Properties predicted by machine learning for known or invented materials

Calculations on a B$_{\mathrm{As}}$ center in AsSr (space group P$\bar{6}$2m, No. 189) (in the growth that favours it most) with ML-r2SCAN+rVV10 with HSE06 band edges (remark: further charges may be stable) yield an E$_{form}$ at the VBM (q = -1) of 4.2 eV. Calculations on a Br$_{\mathrm{Se}}$ center in AgP$_2$ScSe$_6$ (space group P$\bar{3}$1c, No. 163) (in the growth that favours it most) with ML-r2SCAN+rVV10 with HSE06 band edges (remark: further charges may be stable) yield an E$_{form}$ at the VBM (q = -1) of 2.4 eV. Calculations on a H$_{\mathrm{i}}$ center in BeMgSe$_2$ (space group I$\bar{4}$2d, No. 122) (in the growth that favours it most) with ML-r2SCAN with HSE06 band edges (remark: further charges may be stable) yield an E$_{form}$ at the VBM (q = -1) of 3.9 eV. With ML-r2SCAN with HSE06 band edges, we obtain for a Mg$_{\mathrm{Al}}$ center in AgAl$_3$As$_2$Se$_2$ (space group P$\bar{4}$m2, No. 115) (in the growth that favours it most) (remark: further charges may be stable) an E$_{form}$ at the VBM (q = -1) of 1.7 eV. With ML-r2SCAN with HSE06 band edges, we obtain for a Dy$_{\mathrm{Ti}}$ center in ordered Hf$_{0.75}$Ti$_{0.25}$O$_2$ (space group I$\bar{4}$2m, No. 121) (in the growth that favours it most) (remark: further charges may be stable) an E$_{form}$ at the VBM (q = -1) of 3.2 eV. With ML-r2SCAN with HSE06 band edges, we obtain for Zn on Hf's site in Ca6HfO8 (space group Fm-3m) (in the growth that favours it most) (remark: further charges may be stable) an E$_{form}$ at the VBM (q = -1) of 4.7 eV. With ML-r2SCAN with HSE06 band edges, we obtain for a Sb$_{\mathrm{Sn}}$ center in Ag$_2$MgS$_4$Sn (space group I$\bar{4}$, No. 82) (in the growth that favours it most) (remark: further charges may be stable) an E$_{form}$ at the VBM (q = -1) of 2.5 eV. Calculations on C on N's site in AlN (space group P63mc) (in the growth that favours it most) with ML-r2SCAN with HSE06 band edges (remark: further charges may be stable) yield an E$_{form}$ at the VBM (q = -1) of 4.1 eV.